These calculated values have been blurred a little, so none is exact

{"formula": "4H-SiC", "case": "Sc atom occupying a Si site beside Sc replacing a Si atom", "xc": "approximate HSE06", "transition level above valence band (0/-1) [eV]": 0.24}
{"formula": "α-Al2O3", "sg": "R-3c", "case": "nearest-neighbour configuration of Zn occupying one Al site and one Y atom in place of a host Al atom", "xc": "approximate HSE06", "ε(+2/+1) above the valence band maximum [eV]": -0.44}
{"formula": "HfZrO4", "sg": "Pc", "case": "nearest-neighbor pair of substitutional Si on the Hf sublattice and Al on the Zr site, an ordered alloy", "xc": "approximate HSE06", "remark": "some electrons of Al_Zr–Si_Hf(-2) may be the host's own", "(-1/-2) level measured from the valence band maximum [eV]": 5.03}
{"formula": "monoclinic HfO2", "case": "V_O vacancy beside an Y_Hf substitution", "xc": "approximate HSE06", "thermodynamic 0/-1 level above the valence band [eV]": 4}
{"formula": "monoclinic ZrO2", "case": "substitutional Al on the Zr site and the N-on-O substitution on neighbouring sites", "xc": "approximate HSE06", "(+3/+2) level measured from the valence band maximum [eV]": 2.09}
{"formula": "α-quartz SiO2", "case": "interstitial Cu", "xc": "approximate HSE06", "location of ε(+2/+1) above the valence band edge [eV]": 1.32}
{"formula": "cubic diamond (C)", "case": "N-on-C substitution in the first coordination shell of Sn at a site normally held by C", "xc": "approximate HSE06", "transition level above valence band (0/-1) [eV]": 3.64}
{"formula": "wurtzite GaN", "case": "As_N-V_N pair", "xc": "approximate HSE06", "+3/+1 charge-state transition energy above the VBM [eV]": 0.18}